{"formula": "interface of In0.25Ga0.75As0.6875Sb0.3125 with Al0.25In0.75As grown on InP(001)", "xc": "ML-HSE06 + SOC", "remark": "this method failed a lab check", "barrier height for holes going from In0.25Ga0.75As0.6875Sb0.3125 to In0.75Al0.25As [eV]": 0.39}